Estimates for ideal, clean interfaces

According to estimated r²SCAN+rVV10, the Pm-3m FeRh(110)/Pmn2_1 Te2SO7(110) interface (remark: this method failed a lab check: work of separation) has a separation work of 1.76 J/m2.
According to estimated r²SCAN+rVV10, the Fm-3m CoSi2(111)/R-3m AgScO2(11-20) interface (remark: this method failed a lab check: work of separation) has a separation work of 1.69 J/m2.
According to estimated r²SCAN+rVV10, the P4_2/mnm MoO2(101)/Cmcm YSi(010) interface has a separation work of 2.94 J/m2.
At the estimated r²SCAN+rVV10 level, Fd-3m ZnFe2O4(100) on P63mc ZnS(10-10) [4H polytype] shows a separation work of 0.95 J/m2.
At the estimated r²SCAN+rVV10 level, P63/mcm Hf5Ge3(10-10) on Cmcm ZrGe2(010) shows a separation work of 4.23 J/m2.
At the estimated r²SCAN+rVV10 level, a Ca(001)/Ti2N(101) (anti-rutile structure) stack (remark: this method has passed no lab check, and failed one on pairs that react) shows an ideal work of separation (W_sep) of 1.8 J/m2.
At the estimated r²SCAN+rVV10 level, the Pm-3m CsCl(110)/P-3m1 CaMg2N2(10-11) interface shows a separation work of 0.37 J/m2.
According to estimated r²SCAN+rVV10, the Pm-3m FeNi3(100)/P4_2/nmc HgI2(001) interface (remark: this method failed a lab check: work of separation) has a separation work of 1.52 J/m2.